Predictions of a model fitted to DFT for possibly hypothetical materials

With ML-r²SCAN+rVV10, we obtain for In2Nb5Y2Se13 (#8) an ω_p,min of 0.4 eV.
Calculations on Mg2YGe (#123) with ML-r2SCAN meta-GGA yield an ω_p,min of 4.8 eV.
Calculations on Al2Co15Te4P6Pd3 (#6) with ML-r2SCAN meta-GGA yield an ω_p,min of 0.9 eV.
With ML-r2SCAN meta-GGA, we obtain for Ni8PdSi2 (Immm) an ω_p,min of 2.9 eV.
With ML-r2SCAN meta-GGA, we obtain for ScPt2Ni6 (C2/m) an ω_p,min of 3.7 eV.
With ML-r2SCAN meta-GGA, we obtain for Ga3Zn2Ag (#70) an ω_p,min of 5.9 eV.
With ML-r2SCAN meta-GGA, we obtain for Co3Tc2P (#194) an ω_p,min of 2.2 eV.
With ML-r2SCAN meta-GGA, we obtain for Co3Y3As8 (#71) an ω_p,min of 1.5 eV.
With ML-r2SCAN meta-GGA, we obtain for Ag2CuPd9 (#123) an ω_p,min of 5.6 eV.
Calculations on Ba2Sc2Ge2O (I4/mmm) with ML-r2SCAN meta-GGA yield an ω_p,min of 0.6 eV.
With ML-r2SCAN meta-GGA, we obtain for Zn3AgSr2 (#8) an ω_p,min of 3.1 eV.
With ML-r²SCAN+rVV10, we obtain for Bi4Cu3SrBa2 (#10) an ω_p,min of 0.7 eV.
Calculations on Al3Pd4CaBa2 (#115) with ML-r2SCAN meta-GGA yield an ω_p,min of 2.7 eV.
With ML-r2SCAN meta-GGA, we obtain for ZnNi4La2As3 (#115) an ω_p,min of 2.8 eV.
With ML-r2SCAN meta-GGA, we obtain for Ga2InPt9 (#123) an ω_p,min of 3.7 eV.
Calculations on FeY4B14 (#128) with ML-r2SCAN meta-GGA yield an ω_p,min of 1.8 eV.
Calculations on Cr5V (#123) with ML-r2SCAN meta-GGA yield an ω_p,min of 3.4 eV.
Calculations on Au7Pt5Sr (#148) with ML-r2SCAN meta-GGA yield an ω_p,min of 3.4 eV.
With ML-r2SCAN meta-GGA, we obtain for Zn2Mg5Y (#71) an ω_p,min of 4.8 eV.
With ML-r2SCAN meta-GGA, we obtain for Rh7Ni5Ca6 (#63) an ω_p,min of 1.7 eV.
With ML-r2SCAN meta-GGA, we obtain for Sn4Ni8Cu3Cr2O14 (#15) an ω_p,min of 0.5 eV.
Calculations on Ru5Ti2GeB2 (#127) with ML-r2SCAN meta-GGA yield an ω_p,min of 2.3 eV.
Calculations on Sc2B2Cd (#139) with ML-r2SCAN meta-GGA yield an ω_p,min of 3.0 eV.
With ML-r2SCAN meta-GGA, we obtain for PtCo2Sc5ZrSr6 (#12) an ω_p,min of 1.2 eV.